Note: every value here is a machine-learned estimate of the named method's result; none was calculated or measured. Some random noise has been added.

ML-estimated r²SCAN | RuAl(110) bonded to Re-terminated rhenium diboride-type ReB<sub>2</sub>(0001) with O at 0.62 monolayer coverage in between (remark: not checked against measurements) | interfacial work of separation | about 1.2 J m⁻²
Note on Tl(0001) on B-terminated aluminium diboride-type TaB<sub>2</sub>(0001) with 12.1 Si atoms per square nanometre trapped beneath the film (remark: this method has passed no lab check, and failed one on pairs that react): work of separation (relaxed separated slabs minus the joined interface, per unit area, with the impurity on its preferred side) with ML-estimated r2SCAN+rVV10 is 1.15 J m⁻².
In the ML-estimated r2SCAN+rVV10 description of NiAl(110) bonded to TiO2-terminated cubic perovskite-type SrTiO<sub>3</sub>(001) with 6.6 atoms of S per square nanometre in between (remark: this method failed a lab check: a work of adhesion's change between two substrates), the relaxed work of separation (cost per unit area of detaching the film, with the impurity on the more favourable face) is about 0.65 J m⁻².
The ML-estimated r2SCAN+rVV10 functional places the work of separation for an interface holding Cl at a dose of 1.2e15 cm^-2 between Au(111) and rhombohedral oxyfluoride-type YOF(0001) (remark: this method failed a lab check: a work of adhesion's change between two substrates) at 0.6 J m⁻².
Q: What is the ML-estimated r²SCAN impurity-modified work of separation for Pd(001) in contact with rutile-type RuO<sub>2</sub>(110) across an interface containing 7.1 O atoms per square nanometre (remark: not checked against measurements)? A: 1.9 J m⁻².
Using ML-estimated r²SCAN, we find that the relaxed interfacial work of separation for Rh(001) on zircon-type ScPO<sub>4</sub>(100) with Cl at 10.5 atoms per nm² trapped beneath the film (remark: not checked against measurements) is 0.08 J m⁻².
ML-estimated r²SCAN predicts the relaxed work of separation for an overlayer of Pd(001) on rutile-type RuO<sub>2</sub>(101) with 6.2e14 atoms/cm² of Al at the buried interface (remark: not checked against measurements) to be 2.2 J m⁻².
Applied to Mo(110)/ZrO<sub>2</sub>(101) (tetragonal zirconia type) with 13.2 H atoms per square nanometre between film and substrate (remark: not checked against measurements), ML-estimated r²SCAN gives the relaxed film-substrate work of separation as 0.09 J m⁻².
Result for the Mo(110)/Mo-terminated CuAl2-type Mo<sub>2</sub>B(001) stack with N at 6.5 atoms per nm² between the layers (remark: not checked against measurements), ML-estimated r²SCAN level, work of separation: 4.07 J m⁻².
